Output of a DFT surrogate for possibly hypothetical materials

NiPt14RuZn6 (Immm) | ML-DFT (r2SCAN) | net magnetization: 0.056 T
As2AuCe (R-3m) | ML-DFT (r2SCAN) | net magnetization: 0.030 T
Cr2O9Sc (P4/mmm) | ML-DFT (r2SCAN) | net magnetization: 0.050 T
O8V3Zn2 (C2/m) | ML-r2SCAN+U | net magnetization: 0.153 T